Crystal  Space group  Theory  Result
Ba solute in Cu at 450 K  -  ML-r2SCAN meta-GGA  grain boundary segregation free energy -2.3 eV
Nb3PtSi2Sb3  Pmmn, #59  ML-r2SCAN+rVV10  modulus of rigidity 92 GPa